Sr4Nb2O9 [Immm] / ML-r²SCAN / heat of formation: -3.16 eV per atom